Neither calculated nor measured, every value below is a machine-learned model's estimate of what the named method would find. Some random noise has been added.

Within the estimated r2SCAN meta-GGA approximation, the interfacial dopant segregation energy for the titanium interstitial at the interface that germanium(111) forms with zirconium monosilicide (remark: an idealized interface) takes the value about -2.94 eV.
Method: estimated r2SCAN meta-GGA; property: dopant segregation energy (best interface site relative to the semiconductor interior, negative if the interface is preferred); structure: the Pd_i defect at the boundary between silicon(110) and a film of CaGe (remark: an idealized interface); value: -1.7 eV.
The estimated r2SCAN meta-GGA prediction for the segregation energy (negative when the best interface site is more stable than a site inside the semiconductor) of carbon substituting for Si at the junction of Hf5Ge3 and silicon(001) (remark: an idealized interface) is -1.21 eV.
Property: interface segregation energy (referenced to the dopant inside the semiconductor, negative if the best interface site attracts it); system: an interface between ScRu (relaxed from COD 1523180) and silicon(111) containing tellurium occupying one Si site (remark: an idealized interface); estimated r2SCAN meta-GGA value: -1.69 eV.
The segregation energy (best interface site versus semiconductor bulk, negative values favour pile-up) for a single sodium interstitial at the germanium(110) face beneath a layer of scandium (hcp) (remark: an idealized interface), according to estimated r2SCAN meta-GGA, is -1.4 eV.
In estimated r2SCAN meta-GGA, the interface segregation energy associated with an interstitial niobium atom at the SiGe(001) face beneath a layer of a-La0.6Sc0.4O1.5 (remark: an idealized interface; a learned potential made the glass) is -1.6 eV.
Q: What is the estimated r2SCAN meta-GGA interface segregation energy (lowest-energy interface site minus semiconductor bulk site) for tellurium substituting for Si at the junction of V3B2 and silicon(001) (remark: an idealized interface)? A: -1.4 eV.
System: the sodium interstitial at the buried interface of Sc5Si3 (Mn5Si3 type)-covered silicon(111) (remark: an idealized interface); functional: estimated r2SCAN meta-GGA; energy of segregation (dopant at the optimal interface site minus dopant in the semiconductor): about -0.8 eV.
We report the estimated r2SCAN meta-GGA minimum segregation energy (interface minus semiconductor interior, at the most favourable site) for the Cr3Ga (relaxed from COD 1524415)/silicon(001) heterointerface hosting one palladium atom in an interstitial position (remark: an idealized interface) as about -2.2 eV.
Based on estimated r2SCAN meta-GGA, the bulk-to-interface transfer energy (dopant energy at the best interface site minus that in the semiconductor) for the V3Pt/silicon(111) interface with a substitutional aluminum atom (remark: an idealized interface) is estimated at -1.12 eV.
The estimated r2SCAN meta-GGA data give the bulk-to-interface transfer energy (dopant energy at the best interface site minus that in the semiconductor) for the Cl_i defect at the boundary between silicon(110) and a film of FeCo2Si (Heusler type) (remark: an idealized interface) as -3.9 eV.
[estimated r2SCAN meta-GGA] The interfacial segregation energy (energy at the preferred interface site, taking the semiconductor interior as zero) for tellurium substituting for Si placed at the NiGa-on-silicon(111) interface (remark: an idealized interface) is -1.7 eV.
The table lists the estimated r2SCAN meta-GGA interface segregation energy (referenced to the dopant inside the semiconductor, negative if the best interface site attracts it) for substitutional phosphorus at the interface that silicon(001) forms with palladium monogermanide (remark: an idealized interface) as about -1.0 eV.
Our estimated r2SCAN meta-GGA estimate of the interface segregation energy (lowest-energy interface site minus semiconductor bulk site) for arsenic occupying one Si site located at the silicon(111)/Y2In (relaxed from COD 1539401) boundary (remark: an idealized interface) is -1.74 eV.
